Properties predicted by machine learning (not simulated directly).

- InAlAs₂ channel with an a-Mg₀.₆Hf₀.₄O₁.₄ dielectric: ML-r2SCAN with hybrid band edges, after melting in r2SCAN (remark: this method failed a lab check) conduction band offset (insulator minus the semiconductor) 1.8 eV
- Sr0.5Ca0.5TiO3/BiAl0.25Y0.75O3 on PbSnO3(001): an ML model of a dielectric-dependent hybrid+SOC (remark: this method failed a lab check) ΔE_v (first layer relative to the second layer) -0.7 eV
- Sr₂InNbO₆ [I4/m]: ML-r2SCAN meta-GGA (remark: without LO-TO splitting) highest phonon wavenumber at q = 0 (without LO–TO splitting) 809 1/cm
- La2O2Se [I4/mmm]: ML-r2SCAN meta-GGA electronic contribution to the dielectric constant 5.5
- Se-Te-Ti glass (33 at.% Te and 11 at.% Ti, balance Se): ML-r2SCAN+rVV10 (remark: a learned potential made the glass) dens. 4.9 g/cm³
- interface between CuPd(110) and Ta-terminated tungsten carbide-structured tantalum nitride (101̄2): ML-r2SCAN+rVV10 (remark: this method failed a lab check) work of separation 4.2 J/m2
- K3Na(SeO3)2 [P-3m1], (01-11) surface: ML-r2SCAN meta-GGA specific surface energy 0.3 J/m2
- AgPdF₃ [P2₁/m]: ML-r2SCAN meta-GGA (remark: without LO-TO splitting) highest phonon wavenumber at q = 0 (without LO–TO splitting) 509 1/cm
- hydrogen in gold at 750 K: ML-r2SCAN meta-GGA grain-boundary segregation free energy ΔG_seg -0.1 eV
- amorphous Sn53Ga33In14 oxide: ML-r2SCAN meta-GGA (remark: a learned potential made the glass) ε(0) 14
- Hf₆RuZn [I4/mmm]: ML-r2SCAN meta-GGA G 63 GPa
- LaZrFeGeO₇ [C2]: ML-HSE06 hybrid DFT predicted energy band gap 3.9 eV
- Ca₉Hf₃SiSb₆N₂ [P1], antimony vacancy hopping, ion charge: -3, path: the easiest: ML-HSE06 on a learned potential's paths migration barrier 1.6 eV
- MgVSi₂O₆ [P2₁/c]: ML-r2SCAN meta-GGA total (electronic + ionic) dielectric constant 7
- YTaRhIrSb2 [I212121], (102) surface: ML-r2SCAN meta-GGA specific surface energy 1.7 J/m2
- WHf on a-ZrO₂: ML-r2SCAN meta-GGA (remark: a learned potential made the glass) unrelaxed work of adhesion 4.1 J/m2
- Al-Zr-Ta-O glass (cation ratio Al:Zr:Ta = 79:17:4): ML-r2SCAN with HSE06's shift (remark: a learned potential made the glass; this method failed a lab check) predicted optical band gap (Tauc) 5.4 eV
- amorphous Sb32Si8Te60: ML-r2SCAN with HSE06's shift (remark: a learned potential made the glass; this method failed a lab check) predicted optical band gap (Tauc) 0.8 eV
- diplatinum silicide/6H-SiC(0001) contact: ML-r2SCAN with HSE06 band edges (remark: this method failed a lab check) electron barrier height 1.5 eV
- CsLa₂CuTeSe₃ [I222]: ML-HSE06 hybrid DFT electronic contribution to the dielectric constant 6.1
- lanthanum scandate/La₀.₅Bi₀.₅In₀.₅Y₀.₅O₃, strained to SrTiO₃ (001): an ML model of a dielectric-dependent hybrid+SOC (remark: this method failed a lab check) ΔE_c (second layer relative to the first layer) -1.4 eV
- W-Se-Te glass (42 at.% Se and 8 at.% Te, balance W): ML-r2SCAN+rVV10 (remark: a learned potential made the glass) formation energy -0.1 eV per atom
- cobalt aluminide (110)/zinc tungstate (010): ML-r2SCAN+rVV10 with HSE06 band edges (remark: this method failed a lab check) electron barrier height 0.4 eV
- Cu₃VS₄(110) on cubic gallium nitride (110): ML-r2SCAN+rVV10 (remark: this method failed a lab check) work of separation 1.1 J/m2